Machine-learning estimates, not calculations

compound & symmetry & system & method & remark & result \\
\hline
HfO2 & Pca21 & Be on Hf's site next to Lu on Hf's site & estimated HSE06 hybrid DFT & - & binding energy (Be_{Hf}^1+ + Lu_{Hf}^0 → (Be_{Hf}–Lu_{Hf})^1+, positive means attraction) 1.21 eV \\
3C-carborundum & F-43m & B–Se defect pair (BC–SeC) & estimated HSE06 hybrid DFT & - & binding energy (Fermi energy at mid-gap, positive means attraction) 0.97 eV \\
θ-aluminum(III) oxide & C2/m & Cr_{i} migration, +2 charge state & ML-r2SCAN meta-GGA & - & migration barrier 0.83 eV \\
monoclinic zirconium(IV) oxide & P2_1/c & C–vacancy defect pair (CO–VZr) & estimated HSE06 hybrid DFT & shallow levels aren't counted & (1-/2-) thermodynamic transition level above the valence band edge 4 eV \\
cubic gallium monoarsenide & - & Na–Sr defect pair (NaGa–SrGa) & surrogate HSE06 hybrid DFT & shallow levels aren't counted & (1-/2-) thermodynamic transition level above the valence band edge 0.55 eV \\
diamond cubic Si & Fd-3m & Cl on Si's site next to interstitial H & estimated HSE06 hybrid DFT & - & binding energy (Cl_{Si}^1+ + H_{i}^1+ → (Cl_{Si}–H_{i})^2+, positive means attraction) 1.98 eV \\
bixbyite diindium trioxide & Ia-3 & Ge–Sb defect pair (GeIn–SbIn) & ML-estimated HSE06 hybrid DFT & - & binding energy (neutral defects, positive means attraction) -0.58 eV \\
α-quartz silicon(IV) oxide & P3_221 & C–N defect pair (C_{O}–N_{i}) & ML-predicted HSE06 hybrid DFT & - & binding energy (C_{O}^2+ + N_{i}^1+ → (C_{O}–N_{i})^3+, positive means attraction) 2.01 eV \\
hexagonal La2O3 & P-3m1 & Ca on La's site next to interstitial O & surrogate HSE06 hybrid DFT & - & binding energy (Fermi energy at mid-gap, positive means attraction) 0.11 eV \\
rhombohedral lanthanum aluminium oxide & R-3c & Zr_{i} migration, +4 charge state & ML-predicted r2SCAN meta-GGA & - & migration barrier 2.87 eV \\
β-gallium sesquioxide & C2/m & I–vacancy pair moving on the O sublattice, +3 charge state & ML-r2SCAN meta-GGA & - & migration barrier 2.47 eV \\
wurtzite gallium mononitride & - & Hf–N defect pair (Hf_{Ga}–N_{i}) & ML-predicted HSE06 hybrid DFT & shallow levels aren't counted & (1+/0) thermodynamic transition level above the valence band edge 1.7 eV \\
cubic diamond (carbon) & - & Pd–Si defect pair (PdC–SiC) & surrogate HSE06 hybrid DFT & - & binding energy (neutral defects, positive means attraction) -0.29 eV \\
cubic Y2O3 & Ia-3 & C on O's site next to interstitial Cl & ML-predicted HSE06 hybrid DFT & shallow levels aren't counted & (0/1-) thermodynamic transition level above the valence band edge 3.7 eV \\
α-quartz germanium(IV) oxide & - & Sn–Y defect pair (SnGe–YGe) & ML-estimated HSE06 hybrid DFT & - & binding energy (neutral defects, positive means attraction) 0.2 eV \\
InGaZnO4 & P2/m & Y on In's site next to a vacancy of In, an ordered alloy & estimated HSE06 hybrid DFT & - & binding energy (Y_{In}^0 + V_{In}^2- → (Y_{In}–V_{In})^2-, positive means attraction) 0.23 eV \\
zinc blende gallium(III) antimonide & F-43m & Si_{i} migration, neutral & estimated HSE06 hybrid DFT & - & migration barrier 0.68 eV \\
wurtzite aluminium nitride & - & Mg–N defect pair (Mg_{Al}–N_{i}) & ML-predicted HSE06 hybrid DFT & - & binding energy (neutral defects, positive means attraction) 2.57 eV \\
Cu2O & Pn-3m & Zr migration by the interstitial mechanism, cuprite, charge +4 & ML-estimated r2SCAN meta-GGA & - & migration barrier 1.04 eV \\
β-Si3N4 & P63/m & C on Si's site next to Y on Si's site & ML-estimated HSE06 hybrid DFT & shallow levels aren't counted & (0/1-) thermodynamic transition level above the valence band edge 1.41 eV \\
fluorite calcium difluoride & - & Cl–Re defect pair (ClF–ReCa) & surrogate HSE06 hybrid DFT & shallow levels aren't counted & (2+/1+) thermodynamic transition level above the valence band edge 4.36 eV \\
2H-tungsten(IV) sulfide & - & Na–Ti defect pair (NaW–TiW) & surrogate HSE06 hybrid DFT & - & binding energy (Na_{W}^1- + Ti_{W}^0 + h⁺ → (Na_{W}–Ti_{W})^0, positive means attraction) 0.95 eV \\
wurtzite zinc monoxide & P6_3mc & Cd–Ge defect pair (CdZn–GeZn) & surrogate HSE06 hybrid DFT & - & binding energy (Cd_{Zn}^0 + Ge_{Zn}^1+ → (Cd_{Zn}–Ge_{Zn})^1+, positive means attraction) 0.15 eV \\
ordered Hf0.5Zr0.5O2 & Pc & La–Sc defect pair (LaZr–ScZr), alloy in an ordered configuration & ML-predicted HSE06 hybrid DFT & shallow levels aren't counted & (0/2-) thermodynamic transition level above the valence band edge 1.28 eV \\